CsNi2CoO6 [P-31m]
functional: ML-r2SCAN+U
shear modulus of elasticity: 33.8 GPa

Pt₃Si on a 6H-SiC(0001̄) substrate
functional: ML-r²SCAN
specific interface energy γi: 0.42 J m-2

P-3m1 CaMg2N2(0001) on Cmc21 Si2N2O(010)
functional: ML-r2SCAN+rVV10 with HSE06 band edges
VBO (CaMg₂N₂ relative to Si₂N₂O): 1.67 eV

Rb₂PO₃F [Pnma]
functional: ML-r²SCAN
static relative permittivity: 6.13